compound & space group & functional & bulk modulus (K) [GPa] \\
\hline
SrLa2Au & P4mm & ML-r2SCAN & 30 \\
Y8CoCu6Ni & P-6 & ML-r2SCAN & 71 \\
EuSc2O4 & Pnma & ML-r2SCAN & 156 \\
BeAlSbS & R3m & ML-r2SCAN+rVV10 & 65 \\
Sr2MgPd3Ge4 & P-4m2 & ML-r2SCAN & 81 \\
PtIr2 & Cm & ML-r2SCAN & 329 \\
Nb2PdAs6 & P-31m & ML-r2SCAN+rVV10 & 127 \\
Ti13Mn6Al6Mo6 & Cmcm & ML-r2SCAN & 124 \\